Surrogate-model predictions

We ran surrogate HSE06 on N on O's site next to interstitial Cu in o-HfO2 [Pca21] (remark: shallow levels aren't counted) and found that its transition level above valence band (-4/-5) is 6.08 eV. We ran estimated HSE06 on Cl on O's site next to interstitial Co in monoclinic ZrO2 (remark: shallow levels aren't counted) and found that its energy of the +2/+1 transition above the valence band top is 3.74 eV. When the F_As-Ga_i complex in zinc-blende GaAs [F-43m] is calculated with surrogate HSE06 (remark: shallow levels aren't counted), the transition level for +1/-1 relative to the VBM is 1.18 eV. We ran ML-predicted HSE06 on a single Ni atom replacing Si as a nearest neighbour of substitutional Sc on the Si site in 4H-SiC (remark: shallow levels aren't counted) and found that its 0/-1 level relative to the VBM is 0.82 eV. We ran ML-HSE06 on the nearest-neighbour pair of the Cd_W substitutional defect and Ta substituting for W in 2H-WS2 [P63/mmc] (remark: shallow levels aren't counted) and found that its ε(-1/-2) referenced to the valence band edge is 0.84 eV. We ran estimated HSE06 on a nearest-neighbor pair of a Te_C substitution and Lu substituting for C in cubic diamond (C) (remark: shallow levels aren't counted) and found that its transition level above valence band (+3/+2) is 0.58 eV. When a nearest-neighbor pair of a lithium atom at an interstitial site and a V_O vacancy in α-quartz SiO2 is calculated with estimated HSE06 (remark: shallow levels aren't counted), the thermodynamic charge transition level (0/-1) from the valence band is 6.63 eV. When substitutional Sn on the Al site paired with Sn substituting for Al at nearest-neighbour distance in alpha-Al2O3 [R-3c] is calculated with ML-predicted HSE06 (remark: shallow levels aren't counted), the ε(+2/0) above the valence band maximum is 5.11 eV. We ran ML-estimated HSE06 on a single Se atom replacing Si directly beside substitutional Sb on the Si site in silicon (remark: shallow levels aren't counted) and found that its location of ε(+1/0) above the valence band edge is 1.02 eV. When the P_Al-Ta_Al pair in wurtzite AlN is calculated with ML-predicted HSE06 (remark: shallow levels aren't counted), the transition level for +2/+1 relative to the VBM is 3.28 eV. We ran ML-predicted HSE06 on Mn replacing a Ga atom beside Mn at a Ga site in wurtzite GaN (remark: shallow levels aren't counted) and found that its ε(-1/-2) above the valence band maximum is 2.3 eV. When substitutional W on the In sublattice beside W at an In site in bixbyite In2O3 is calculated with ML-HSE06 (remark: shallow levels aren't counted), the position of the +5/+4 level above the VBM is 1.85 eV.